ML-DFT-r2SCAN gives the (10-10) rhombohedral Dy2Cu12Ga5 surface (space group R-3m) a WF of 4.13 eV.

ML-DFT-r2SCAN gives the (100) orthorhombic ordered Mg1.5Zn0.5Au surface (space group Cmmm) a WF of 4.01 eV.